* Sc₂Pd₅Bi₃ (space group C2/c, No. 15): ML-r2SCAN meta-GGA net magnetic moment μ 0.000 Bohr magnetons per atom
* ZnRh₄Sn₆ (space group I4̄2m, No. 121): ML-r2SCAN meta-GGA interband imaginary permittivity ε″ at 2 eV 17.8